Machine-learning estimates, not calculations

WC-type tantalum nitride (No. 187), N-vacancy-assisted migration of N-site Ru
functional: ML-predicted r2SCAN
migration barrier: 4.88 eV

θ-alumina (No. 12), Al-vacancy-assisted migration of Al-site W, q = 0
functional: estimated HSE06
migration barrier: 3.29 eV

polar orthorhombic hafnium oxide (No. 29), interstitial B (B_i) diffusion, q = -3
functional: ML-estimated HSE06
migration barrier: 1.44 eV

Cu2O (Pn-3m), Ag migration by the interstitial mechanism, cuprite, charge +1
functional: ML-estimated HSE06
migration barrier: 0.26 eV

zinc-blende ZnTe (No. 216), interstitial Be (Be_i) diffusion, q = 0
functional: surrogate HSE06
migration barrier: 0.6 eV

wurtzite zinc oxide (No. 186), interstitial Mn (Mn_i) diffusion, q = +1
functional: ML-r2SCAN
migration barrier: 0.75 eV

fluorite-type calcium fluoride (No. 225), Ca-vacancy-assisted migration of Ca-site Zr, q = -2
functional: ML-estimated r2SCAN
migration barrier: 2.37 eV

fcc platinum (No. 225), Pt-vacancy-assisted migration of Pt-site Sb
functional: estimated r2SCAN
migration barrier: 1.27 eV

zinc-blende indium phosphide (No. 216), In-vacancy-assisted migration of In-site Sr, q = -4
functional: surrogate HSE06
migration barrier: 2.07 eV

rutile titanium dioxide (No. 136), interstitial Ag (Ag_i) diffusion, q = +3
functional: surrogate r2SCAN
migration barrier: 0.66 eV

Si (Fd-3m), Br migration by the interstitial mechanism, diamond-cubic, charge -1
functional: ML-predicted r2SCAN
migration barrier: 1.14 eV

4H-silicon carbide (No. 186), C-vacancy-assisted migration of C-site As, q = +1
functional: ML-estimated HSE06
migration barrier: 5.46 eV

ZrN (Fm-3m), In migration by the vacancy mechanism, rock-salt, on N's site, paired with a vacancy of N
functional: ML-predicted r2SCAN
migration barrier: 4.2 eV

GaP (F-43m), C migration by the interstitial mechanism, zinc-blende, charge -1
functional: ML-HSE06
migration barrier: 1.06 eV

garnet YAG (No. 230), interstitial vanadium diffusion, q = +3
functional: ML-predicted r2SCAN
migration barrier: 1.16 eV

monoclinic zirconia (No. 14), Zr-vacancy-assisted migration of Zr-site Fe, q = -5
functional: estimated HSE06
migration barrier: 2.28 eV

rhombohedral lithium tantalate (No. 161), interstitial Co (Co_i) diffusion, q = +3
functional: ML-predicted r2SCAN
migration barrier: 2.45 eV

β-silicon nitride (No. 176), interstitial C (C_i) diffusion, q = +2
functional: ML-r2SCAN
migration barrier: 0.96 eV

BN (P63/mmc), K migration by the interstitial mechanism, hexagonal, charge +1
functional: estimated r2SCAN
migration barrier: 0.29 eV

fcc silver (No. 225), Ag-vacancy-assisted migration of Ag-site S
functional: estimated r2SCAN
migration barrier: 0.47 eV

zinc-blende ZnSe (No. 216), interstitial Pt (Pt_i) diffusion, q = +2
functional: estimated HSE06
migration barrier: 0.89 eV

wurtzite beryllium oxide (No. 186), Be-vacancy-assisted migration of Be-site Zr, q = 0
functional: ML-predicted r2SCAN
migration barrier: 2.97 eV

zinc-blende aluminum arsenide (No. 216), interstitial Zn (Zn_i) diffusion, q = 0
functional: estimated HSE06
migration barrier: 0.83 eV

zinc-blende boron arsenide (No. 216), interstitial La (La_i) diffusion, q = +3
functional: estimated r2SCAN
migration barrier: 2.39 eV

fcc iridium (No. 225), Ir-vacancy-assisted migration of Ir-site Na
functional: ML-predicted r2SCAN
migration barrier: 2.43 eV

YF3 (Pnma), Au migration by the interstitial mechanism, orthorhombic, charge +1
functional: ML-r2SCAN
migration barrier: 1.25 eV

bulk 2H-tungsten diselenide (No. 194), interstitial Au (Au_i) diffusion, q = +1
functional: surrogate HSE06
migration barrier: 0.83 eV

Mo (Im-3m), In migration by the vacancy mechanism, bcc, on Mo's site, paired with a vacancy of Mo
functional: ML-estimated r2SCAN
migration barrier: 1.7 eV

ZrSiO4 (I41/amd), Ag migration by the interstitial mechanism, zircon-type, charge 0
functional: ML-predicted r2SCAN
migration barrier: 0.06 eV